ML-r2SCAN+rVV10 predicts that Tl₂Sn₃I₈ (C2/m) has a heat of formation of -0.6 eV atom⁻¹. ML-HSE06 predicts that Ba₃Ga₂GeO₈ (P3̄m1) has an electronic part of the relative permittivity (ε_el) of 3.5. ML-r2SCAN+rVV10 gives Cs₃As₂Cl₉ (Pnma) an effective hole mass of 1.6 m₀. ML-HSE06 predicts that Ga₂TeF₄ (P2₁/c) has an electronic part of the relative permittivity (ε_el) of 3.6. ML-r2SCAN with hybrid band edges gives amorphous Ta0.9Ca0.1O2.35 on GaN (remark: a learned potential made the glass; this method failed a lab check) a ΔE_c (Ta₀.₉Ca₀.₁O₂.₃₅ relative to GaN) of 1.4 eV. ML-r2SCAN+rVV10 with HSE06 band edges gives cubic KBr(100) with a tetragonal CdSnP₂(101) overlayer a valence-band offset (CdSnP₂ minus KBr) of 2.2 eV. ML-GW (G0W0@r2SCAN) predicts that Li₂Lu₆Ti₇O₂₄ (P1) has a predicted bandgap energy of 5.1 eV. ML-r2SCAN+rVV10 with HSE06 band edges predicts that trigonal Er₂O₂Se(0001) with an orthorhombic Ag₃Sn(001) overlayer (remark: this method failed a lab check; 4f levels left out) has an E_c − E_F at the interface of 1.7 eV. ML-r2SCAN gives Ca10(PO4)6S (P-3) a bulk elastic modulus of 90 GPa. ML-r2SCAN predicts that amorphous N63Ta23Ga14 oxide (remark: a learned potential made the glass) has a static dielectric constant ε_0 of 10. ML-r2SCAN predicts that YOsO₄ (P2₁/c) has a heat of formation of -2.3 eV atom⁻¹. ML-r2SCAN+rVV10, quasi-harmonic to first order gives Sr₃SnGe₄Se₈ (P1̄) a direction-averaged linear expansion coefficient α_L(300 K) computed with the r2SCAN functional of 16 ppm/°C.